* Sc3Zr [Pm-3m], Zr and Sc on each other's sites, charge: 0: ML-r2SCAN meta-GGA total energy change on exchanging the positions of two nearby atoms 0.15 eV
* triclinic Be2Sb2O7 [P-1, triclinic]: ML-HSE06 hybrid DFT estimated bandgap energy 4.01 eV